Formula & Symmetry & System & Functional & Remark & Result \\
\hline
glassy germanium-arsenic-tellurium (32 at.% Ge, 45 at.% As and 23 at.% Te) & - & - & ML-r²SCAN with HSE06's shift & a learned potential made the glass; this method failed a lab check & estimated optical band gap (Tauc) 0.53 eV \\
SrPS4 & P-1 & (111) surface, from the bulk band edges & ML-HSE06 hybrid DFT & - & valence band maximum below the vacuum level 6.38 eV \\
KCr20S32 & Cm & - & ML-r2SCAN meta-GGA & - & modulus of rigidity (G) 30.9 GPa \\
Ra3Ga2Ge4O14 & P321 & - & ML-r2SCAN meta-GGA & - & high-frequency dielectric constant 3.42 \\
CaTi(AsO4)2 & C2/m & - & ML-r2SCAN meta-GGA & - & formation energy -2.25 eV per atom \\
AgAl$_3$GeS$_7$ & P1 & Ag$_{i}$ diffusion, ion charge: 1, path: the easiest & ML-HSE06 on a learned potential's paths & - & migration barrier 0.33 eV \\
V$_{24}$Al$_7$BO$_{72}$ & P-1 & Al on the O site (Al$_{O}$), in the growth environment that most promotes this defect & ML-r²SCAN with HSE06 band edges & further charges may be stable & E$_{form}$ (E$_F$ at midgap) 3.56 eV \\
Zr$_2$ON$_2$ & I4/mmm & 300 K & ML-r2SCAN meta-GGA & - & phonon thermal conductivity of the isotopically pure crystal 24.8 W/(m·K) \\
(10-11)-oriented WTiGeC surface & P6$_3$mc & - & ML-r2SCAN meta-GGA & - & surface energy σ 2.07 J m-2 \\
monolayer WSSe (Se side down) on Fe(110) & - & - & ML-r²SCAN+rVV10 with HSE06 band edges & this method failed a lab check & electron barrier height 0.94 eV \\
In$_{0.0625}$Al$_{0.625}$Ga$_{0.3125}$As/In$_x$Ga$_{1-x}$As (x = 0.125) heterojunction on GaAs(001) & - & - & ML-HSE06 + SOC & this method failed a lab check & ΔE$_v$ (In$_{0.0625}$Al$_{0.625}$Ga$_{0.3125}$As relative to In$_{0.125}$Ga$_{0.875}$As) -0.38 eV \\
glassy Sc-doped TeO$_2$ (23 cation % Sc) & - & - & ML-r2SCAN meta-GGA & a learned potential made the glass & estimated gap with tail states 2.52 eV \\
(10-10)-oriented Sn$_2$Ga$_3$IrLa$_3$ surface & P-62m & - & ML-r2SCAN meta-GGA & - & surface energy σ 0.83 J m-2 \\
Fe$_2$Si$_2$O$_7$ & C2/m & Mg atom occupying a Fe lattice site (Mg$_{Fe}$) & ML-DD-RSH-CAM & further charges may be stable & E(0/-1) - E$_{VBM}$ 2.20 eV \\
Na5Nb2C4Cl9 & Immm & C vacancy & ML-HSE06 hybrid DFT & further charges may be stable & E(0/-1) - E$_{VBM}$ 1.67 eV \\
Mg$_3$B$_9$Ir$_2$ & C222$_1$ & - & ML-r2SCAN meta-GGA & - & resistivity ρ at 300 K 51 μΩ cm \\
amorphous La47Si24Zr16Sc13 oxide & - & - & ML-r²SCAN+rVV10 & a learned potential made the glass & E$_{form}$ -3.60 eV per atom \\
LaPtGe2 & Cmcm & - & ML-r²SCAN+rVV10 & - & modulus of rigidity (G) 48.9 GPa \\
SnZnPtMg & P3m1 & - & ML-r2SCAN meta-GGA & - & estimated bandgap 0.00 eV \\
(10-14)-oriented ScKS$_2$ surface & R-3m & - & ML-r²SCAN+rVV10 & - & valence band maximum below the vacuum level 4.93 eV \\
In$_x$Al$_{1-x}$As (x = 0.3125)/GaP$_{1-x}$Sb$_x$ (x = 0.5625) heterojunction on InP(001) & - & - & ML-HSE06 + SOC & this method failed a lab check & ΔE$_c$ (GaP$_{0.4375}$Sb$_{0.5625}$ relative to In$_{0.3125}$Al$_{0.6875}$As) -0.03 eV \\
Rb$_2$IrLa$_4$Si$_3$HBr & P4mm & - & ML-r2SCAN meta-GGA & - & estimated bandgap 0.00 eV \\
(11-20)-oriented BiFeLa$_2$O$_6$ surface & R-3 & from the bulk band edges & ML-r²SCAN+U & - & valence band maximum below the vacuum level 5.04 eV \\
film of P4$_2$/mnm SnO$_2$(100) on P-3m1 Ge$_2$Sb$_2$Te$_5$(0001) & - & - & ML-r²SCAN+rVV10 with HSE06 band edges & - & ΔE$_v$ (SnO$_2$ relative to Ge$_2$Sb$_2$Te$_5$) -3.38 eV \\
Ti$_5$Zn$_7$O$_{18}$ & P1 & - & ML-r²SCAN+U & - & electron band mass 7.3 m_0 \\
Ta8Cr7In8CuO48 & C2 & at 300 K & ML-r²SCAN+U & - & phonon thermal conductivity of the isotopically pure crystal 4.7 W/(m·K) \\
Zn$_2$RuMg & P4/mmm & - & ML-r2SCAN meta-GGA & - & estimated bandgap 0.00 eV \\
glassy Sr/Ti-doped HfO$_2$ (14 cation % Sr and 9 cation % Ti) & - & - & ML-r²SCAN+rVV10 & a learned potential made the glass & Young's modulus of elasticity 127 GPa \\
Au(111) bonded to anti-rutile-structured Ti$_2$N(111) & - & - & ML-r²SCAN+rVV10 & this method failed a lab check & interfacial work of separation 2.73 J m-2 \\
SnGe2O5 & P21/c & - & ML-r2SCAN meta-GGA & - & estimated bandgap 2.53 eV \\
Cu$_8$In$_7$Sr$_2$F$_{50}$ & P1 & 300 K & ML-r2SCAN meta-GGA & - & phonon thermal conductivity of the isotopically pure crystal 1.41 W/(m·K) \\
R-3m NaInSe$_2$(10-14)/Pnma Cd$_2$GeAs$_4$(100) interface & - & - & ML-r²SCAN+rVV10 & this method failed a lab check & interfacial work of separation 0.45 J m-2 \\